| Formula | Functional | Density [g/cm³] |
|---|---|---|
| a-Ga0.26Si0.24Te0.09Se0.41 | an ML model of a learned potential | 4.12 |
| a-SiAlScOxNy (Si:Al:Sc = 69:26:5, O:N = 63:37) | an ML model of a learned potential | 2.76 |